CdBa₄O₅ (cadmium barium oxide) (No. 156), V_O[0], oxygen chemical potential at its upper limit by ML-r2SCAN meta-GGA => ΔEf 3.5 eV
Mg₂GeN₂ (No. 135), V_N[0], nitrogen chemical potential at its upper limit by ML-r2SCAN meta-GGA => ΔEf 1.8 eV
Ba3P2O2S6 (P-3m1), neutral O vacancy, O-rich by ML-r2SCAN meta-GGA => ΔEf 3.5 eV
CaRhGaGe2 (I-4m2), neutral Ca vacancy, Ca-rich by ML-r2SCAN meta-GGA => ΔEf 2.9 eV
Mg₂HfS₄ (magnesium hafnium sulfide) (No. 62), V_Mg[0], magnesium chemical potential at its upper limit by ML-r²SCAN+rVV10 => ΔEf 5.7 eV
Sc₄TaAl₅ intermetallic (No. 123), V_Ta[0], tantalum chemical potential at its upper limit by ML-r2SCAN meta-GGA => ΔEf 1.4 eV
VPdO(PO₄)₂ (No. 130), v_Pd[0], palladium chemical potential at its upper limit by ML-r²SCAN+U => ΔEf 5.7 eV
Sr2Hf7ZnO17 (P-1), neutral O vacancy, O-rich by ML-r2SCAN meta-GGA => ΔEf 5.7 eV
ordered Ba₀.₇₅Sr₀.₂₅PtWO₆ (No. 52), V_O[0], oxygen chemical potential at its upper limit by ML-r²SCAN+rVV10 => ΔEf 2.2 eV
Cs₂Ni₂W₃O₁₂ (cesium nickel tungsten oxide) (No. 12), V_O[0], oxygen chemical potential at its upper limit by ML-r2SCAN meta-GGA => ΔEf 4.7 eV
Sc₇Ba₂Te₂ (scandium barium telluride) (No. 44), V_Ba[0], barium chemical potential at its upper limit by ML-r2SCAN meta-GGA => ΔEf 1.6 eV
Hf₄CN₃ (No. 186), V_N[0], nitrogen chemical potential at its upper limit by ML-r2SCAN meta-GGA => ΔEf 3.6 eV
Sc₉In₂GaO₃ (scandium indium gallium oxide) (No. 12), V_O[0], oxygen chemical potential at its upper limit by ML-r2SCAN meta-GGA => ΔEf 6.7 eV
SrZr(BO₃)₂ (No. 167), V_O[0], oxygen chemical potential at its upper limit by ML-r2SCAN meta-GGA => ΔEf 6.6 eV
NaGe₂ (sodium germanide) (No. 65), V_Na[0], sodium chemical potential at its upper limit by ML-r2SCAN meta-GGA => ΔEf 1.0 eV
Cu₃Zn intermetallic (No. 223), V_Cu[0], copper chemical potential at its upper limit by ML-r2SCAN meta-GGA => ΔEf 0.9 eV
CuPtSe₄ (copper platinum selenide) (No. 10), V_Cu[0], copper chemical potential at its upper limit by ML-r2SCAN meta-GGA => ΔEf 1.2 eV
Ba₂InWO₆ (barium indium tungsten oxide) (No. 225), V_W[0], tungsten chemical potential at its upper limit by ML-r²SCAN+U => ΔEf 3.0 eV
Sc₂Ti₃N₄ (scandium titanium nitride) (No. 164), V_Sc[0], scandium chemical potential at its upper limit by ML-r2SCAN meta-GGA => ΔEf 4.2 eV
PtSiS (R3m), neutral Si vacancy, Si-rich by ML-r2SCAN meta-GGA => ΔEf 3.7 eV
NaTbSi2O6 (P-1), neutral Tb vacancy, Tb-rich by ML-r2SCAN meta-GGA => ΔEf 15.8 eV
RhPAs2 (Pnnm), neutral Rh vacancy, Rh-rich by ML-r²SCAN+rVV10 => ΔEf 3.9 eV
Bi2NiMnO6 (C2/c), neutral O vacancy, O-rich by ML-r²SCAN+U => ΔEf 2.7 eV
Cs₈RbAuO (cesium rubidium gold oxide) (No. 63), V_O[0], oxygen chemical potential at its upper limit by ML-r2SCAN meta-GGA => ΔEf 3.5 eV
Sr₆Ga₅N (strontium gallium nitride) (No. 167), V_N[0], nitrogen chemical potential at its upper limit by ML-r2SCAN meta-GGA => ΔEf 2.5 eV
OsAsTe (No. 14), V_As[0], arsenic chemical potential at its upper limit by ML-r²SCAN+rVV10 => ΔEf 3.8 eV
MgTi₂O₂(PO₄)₂ (No. 14), V_Mg[0], magnesium chemical potential at its upper limit by ML-r²SCAN+U => ΔEf 10.4 eV
LaInSi (lanthanum indium silicide) (No. 187), V_La[0], lanthanum chemical potential at its upper limit by ML-r2SCAN meta-GGA => ΔEf 3.4 eV
Hf3In3Si2Pd6W (I23), neutral In vacancy, In-rich by ML-r2SCAN meta-GGA => ΔEf 2.2 eV
Pb₃HgRu₄O₁₄ (lead mercury ruthenium oxide) (No. 166), V_O[0], oxygen chemical potential at its upper limit by ML-r2SCAN meta-GGA => ΔEf 0.4 eV
Nb₂Te (niobium telluride) (No. 57), V_Nb[0], niobium chemical potential at its upper limit by ML-r2SCAN meta-GGA => ΔEf 0.9 eV
TiSe (titanium selenide) (No. 225), V_Ti[0], titanium chemical potential at its upper limit by ML-r²SCAN+rVV10 => ΔEf -0.3 eV